| crystal | space group | case | functional | remark | result |
|---|---|---|---|---|---|
| Ta₂B/6H-SiC (0001) Schottky junction | - | - | ML-r²SCAN with HSE06 band edges | this method failed a lab check | n-type barrier height 0.78 eV |
| Ba₂MgNi₄Ge₃ | No. 115 | - | ML-r²SCAN | - | heat of formation -0.34 eV/atom |
| amorphous Zr54K27Si19 oxynitride with 28% N | - | - | ML-r²SCAN with HSE06's shift | a learned potential made the glass; this method failed a lab check | predicted Tauc-plot optical bandgap 3.70 eV |
| YInO₃/Y₀.₅Bi₀.₅Ga₀.₇₅Lu₀.₂₅O₃ heterojunction, coherently strained to (001)-oriented BiInO₃ | - | - | an ML model of a dielectric-dependent hybrid + SOC | this method failed a lab check | conduction-band edge of Y₀.₅Bi₀.₅Ga₀.₇₅Lu₀.₂₅O₃ above that of YInO₃ -0.09 eV |
| Nb₇Si₇Mo₇N₂₅ | No. 164 | - | ML-GGA-PBEsol | - | bulk modulus K 165 GPa |
| Rb₂Ti(IO₃)₆ | No. 148 | - | ML-r²SCAN | without LO-TO splitting | ω_max(Γ) 848 cm⁻¹ |
| Zr₄NbGa₃ | No. 140 | - | ML-PBEsol + SOC | - | room-temperature resistivity 108 μΩ·cm |
| Mg₄AsNTe | No. 63 | neutral point defect V_N, N-rich | ML-r²SCAN+rVV10 | - | defect formation enthalpy ΔH_f 3.75 eV |
| PtSc₇B₂₄O₄₈ | No. 1 | - | ML-HSE | - | predicted VBM–CBM gap 2.68 eV |
| amorphous As₄₀Ti₃₇Se₁₆S₇ | - | - | ML-r²SCAN+rVV10 | a learned potential made the glass | Young's modulus 65 GPa |
| PtSn₄/AlN (0001) Schottky junction | - | - | ML-r²SCAN with HSE06 band edges | this method failed a lab check | n-type barrier height 2.49 eV |
| Cu₅TaO₆ | No. 15 | (112)-oriented surface | ML-r²SCAN | - | E_ads of H₂O (r2SCAN) -1.04 eV |
| CaB₂O₄ (001) [Pbcn] with a WSe₂ (0001) [P6₃/mmc] overlayer | - | - | ML-r²SCAN+rVV10 | this method failed a lab check | work of separation (WoS) 0.32 J/m² |
| FrNiCoF₆ | No. 74 | (101)-oriented surface, from the bulk band edges | ML-r²SCAN | - | VBM depth below vacuum 6.28 eV |
| BaSr₂AlO₄F | No. 140 | point defect N_O | ML-HSE | further charges may be stable | trap level E_t − E_v (+/0) 1.41 eV |
| Na2Ni3FeSc2O8 | C2 | - | ML-r²SCAN+U | - | shear modulus G 82 GPa |
| amorphous Nb₅₀Si₂₈B₂₂ (density 2.609 g/cm³) | - | - | ML-r²SCAN | a learned potential made the glass | static k value 17.6 |
| K₂Hf₂Sn₁₅Se₈S₁₂ | No. 14 | neutral point defect V_Se, Se-rich | ML-r²SCAN | - | defect formation enthalpy ΔH_f 2.37 eV |
| Hf₃PbC₂As | No. 10 | - | ML-r²SCAN | - | heat of formation -0.86 eV/atom |
| BaMg₄P₆ | No. 164 | (101̄2)-oriented surface | ML-r²SCAN | - | surface energy per unit area 0.59 J/m² |
| FeTaO4 | C2/c | F on O's site | ML-r²SCAN with HSE06 band edges | further charges may be stable | trap level E_t − E_v (+/0) 3.22 eV |
| Pt (001) deposited on berlinite-type AlPO₄ (101̄2) | - | - | ML-r²SCAN+rVV10 with HSE06 band edges | - | n-type barrier height 3.66 eV |
| ZrAuAl | No. 216 | - | ML-r²SCAN | - | heat of formation -0.67 eV/atom |
| BaSr₂TeO₆ | No. 14 | - | ML-r²SCAN | without LO-TO splitting | ω_max(Γ) 699 cm⁻¹ |
| Zr₃Au/4H-SiC (0001) Schottky junction | - | - | ML-r²SCAN with HSE06 band edges | this method failed a lab check | n-type barrier height 1.07 eV |
| TiNb₆Rh | No. 65 | - | ML-r²SCAN | - | heat of formation -0.14 eV/atom |
| N in Cu at 450 K | - | - | ML-r²SCAN | - | free energy of grain boundary segregation -0.66 eV |
| Cs₃AlTi₂O₇ | No. 15 | temperature: 300 | ML-r²SCAN | - | mean κ_lat at 300 K with no phonon–isotope scattering (r2SCAN phonon BTE) 1.15 W/m-K |
| Cu (111) deposited on SiO₂ (001) (α-cristobalite type) | - | - | ML-r²SCAN+rVV10 with HSE06 band edges | - | n-type barrier height 3.45 eV |
| amorphous As₃₅Hf₃₃Te₂₁S₁₁ | - | - | ML-r²SCAN+rVV10 | a learned potential made the glass | ρ 7.94 g cm⁻³ |
| Ti₂Nb₄AuSeO₁₅ | No. 8 | - | ML-HSE | - | predicted VBM–CBM gap 1.46 eV |
| Ag₂MgIn₂S₅ | No. 20 | - | ML-r²SCAN+rVV10 | - | mean κ_lat at 300 K with no phonon–isotope scattering (r2SCAN phonon BTE) 0.84 W/m-K |